We study Ca0.98Fe3.68Cu0.32Sb12.08, whose ML-estimated lattice thermal conductivity is 1.7 W/m·K.
We study CrSb2Te, whose ML-estimated lattice thermal conductivity is 5.1 W/m·K.